Machine-learning estimates, not calculations

We ran estimated r²SCAN+rVV10 on Cmcm TiSi₂(010) on a Fd3̄m YPt₂(100) substrate and found that its work of interfacial separation is 3.4 J m-2.
We ran estimated r²SCAN+rVV10 on P4₂/mnm RuO₂(110) on a F4̄3m NbRuSb(110) substrate (remark: this method failed a lab check: work of separation) and found that its work of interfacial separation is 2.7 J m-2.
We ran estimated r²SCAN+rVV10 on Fm3̄m Ni(111) on an I4̄2d CuAlTe₂(001) substrate (remark: this method failed a lab check: work of separation) and found that its work of interfacial separation is 2 J m-2.
We ran estimated r²SCAN+rVV10 on Fm3̄m CaS(100) on a F4̄3m ZnS(100) substrate and found that its work of interfacial separation is 0.6 J m-2.
When Ia-3 La2O3(110) on Pnma SrHfO3(001) is calculated with estimated r²SCAN+rVV10, the work of interfacial separation is 1.6 J m-2.
When Fm3̄m Co₂MnGa(100) on an I4̄ Cu₂ZnSnSe₄(100) substrate is calculated with estimated r²SCAN+rVV10 (remark: this method failed a lab check: work of separation), the work of interfacial separation is 2.5 J m-2.
When the interface between Sb(0001) and ZnO(112̄0) is calculated with estimated r²SCAN+rVV10 (remark: this method failed a lab check: a work of adhesion's change between two substrates), the work of separation (WoS) is 0.5 J m-2.
We ran estimated r²SCAN+rVV10 on P4/mbm Mo₃B₂(110) on a P4₂/mnm TiO₂(100) substrate (remark: this method failed a lab check: work of separation) and found that its work of interfacial separation is 2.3 J m-2.
When P63/mmc Re(10-10) on R-3 La4Ti3O12(01-12) is calculated with estimated r²SCAN+rVV10 (remark: this method failed a lab check: work of separation), the work of interfacial separation is 1.7 J m-2.
When P4₂/mnm RuO₂(100) on a Pm3̄n Cr₃Si(100) substrate is calculated with estimated r²SCAN+rVV10, the work of interfacial separation is 4.8 J m-2.
We ran estimated r²SCAN+rVV10 on Pm3̄n V₃Ge(111) on a Fd3̄m TiW(111) [bcc (111)] substrate and found that its work of interfacial separation is 5 J m-2.
When Cmcm ScGe(001) on a Fm3̄m MgO(100) substrate is calculated with estimated r²SCAN+rVV10 (remark: this method failed a lab check: work of separation), the work of interfacial separation is 0.6 J m-2.